compound & symmetry & case & functional & remark & result \\
\hline
Mg (0001)/NiO (100) interface & - & - & ML-r²SCAN+rVV10 & this method failed a lab check & work of separation per unit area 1.51 J m⁻² \\
Zr2FeNiSb2 & R3m & C on Sb's site & ML-hybrid DFT (HSE06) & further charges may be stable & charge-state transition level (0/+) referenced to the VBM 0.36 eV \\
interface of Si₁₋ₓGeₓ (x = 0.0625) with Si₁₋ₓGeₓ (x = 0.53125), coherently strained to (110)-oriented Si₀.₅Ge₀.₅ & - & - & ML-HSE06 + spin-orbit coupling & this method failed a lab check & conduction band offset (Si₀.₄₆₈₇₅Ge₀.₅₃₁₂₅ relative to Si₀.₉₃₇₅Ge₀.₀₆₂₅) 0.28 eV \\
KAl₂SbO₆ & P4̄ & - & ML-DFT (r2SCAN) & - & static dielectric constant κ 6.50 \\
Y₂OSe₂ & P2₁/c & Hᵢ defect, under the most favorable growth conditions for the defect & ML-r²SCAN with HSE06 band edges & further charges may be stable & midgap formation energy 1.64 eV \\
a-SiO₂/a-HfO₂ (oxide layer: 75% Ra + 25% Yb) & - & - & ML-DFT (r2SCAN) & a learned potential made the glass; this method failed a lab check; the HfO2 is largely crystalline & change in threshold voltage -0.982 V \\
non-crystalline Sn₂₈Ta₂.₃Si₂.₆O₆₇.₁ & - & - & ML-DFT (r2SCAN) & a learned potential made the glass & ε(0) 14.2 \\
BaLaAg4 & Pmmm & - & ML-DFT (r2SCAN) & - & unscreened plasma frequency 3.98 eV \\
HfSiO₄ (100) (zircon structure)–Sn (100) interface & - & - & ML-r²SCAN+rVV10 with HSE06 band edges & - & Schottky barrier Φ_n 2.50 eV \\
CaZrO3 & Pnma & (001) surface, from the bulk band edges & ML-DFT (r2SCAN) & - & ionization potential (IP) 6.30 eV \\
Sr2BN2F & Pnma & C on N's site & ML-hybrid DFT (HSE06) & further charges may be stable & charge-state transition level (−/0) referenced to the VBM 1.59 eV \\
non-crystalline GeSiSeS (atomic ratio Ge:Si:Se:S = 4:16:42:38) & - & - & an ML model of a learned potential & - & mass density 2.74 g/cm³ \\